Surrogate-model predictions for known or invented materials (not calculations).

Calculations on non-crystalline Si$_{0.65}$Zr$_{0.35}$O$_{1.19}$N$_{0.54}$ with ML-r2SCAN with HSE06's shift (remark: a learned potential made the glass; this method failed a lab check) yield an estimated optical gap E$_{opt}$ from Tauc extrapolation of 3.99 eV.